# Values estimated by a neural network for real and hypothetical materials

According to ML-DFT-r2SCAN, tetragonal KZn2InSe4 (potassium zinc indium selenide) [I-42m, tetragonal] has an energy separation between the two lowest conduction bands of 1.61 eV.

According to ML-vdW-DF-cx, Ti3O2 [P63/mmc] has a net magnetic moment μ of 0.000 μ_B/atom.